# ML estimates for possibly hypothetical materials (not calculations)

ML-r²SCAN gives the (110) face of monoclinic Cu5Ge4 (C2) a WF of 4.59 eV.
ML-r²SCAN gives Re3Ti on amorphous HfSiO4 (remark: a learned potential made the glass) a rigid work of separation of 2.23 J m-2.
ML-PBEsol gives the (210) face of tetragonal ScHf7Li3Ba3N14 (P4/mmm) a WF of 3.15 eV.
ML-r²SCAN+rVV10 gives Fd-3m CoAl2O4(110) on top of I-42d CuInS2(110) (remark: this method failed a lab check) a work of separation W_sep of 1.13 J m-2.
ML-r²SCAN gives the (101) surface of Si7Ir (I4/mmm) a WF of 4.79 eV.
ML-r²SCAN gives non-crystalline Na0.21In0.12Te0.67 (remark: a learned potential made the glass) a static relative permittivity of 25.6.
ML-r²SCAN predicts that the Bi3Ti/HfO2 interface, with 2 interfacial O atoms per nm² (remark: a learned potential made the glass) has a rigid work of separation of 1.80 J m-2.
ML-r²SCAN predicts that amorphous SiO2/HfO2 with an oxide layer of Yb (remark: a learned potential made the glass; this method failed a lab check; the HfO2 is largely crystalline) has a threshold voltage shift of -0.253 V.